| formula | theory | remark | electron Schottky barrier [eV] |
|---|---|---|---|
| C49 ZrSi₂(010)/bixbyite Gd₂O₃(110) | ML-r²SCAN+rVV10 with HSE06 band edges | this method failed a lab check; 4f levels left out | 1.17 |